Values estimated by a neural network for materials that may not exist (not calculations)

ML-PBEsol run on Ni₃GeB [I4/m] finished: ΔH_f = -0.3 eV atom⁻¹
ML-LDA run on Ti₅Mg₄N₉ [I4/mmm] finished: ΔH_f = -1.7 eV atom⁻¹
ML-r2SCAN run on CuPt₄Sr₂P₃ [P-4m2] finished: ΔH_f = -0.9 eV atom⁻¹
ML-r2SCAN+rVV10 run on Ba3NbO4 [R-3m] finished: ΔH_f = -2.7 eV atom⁻¹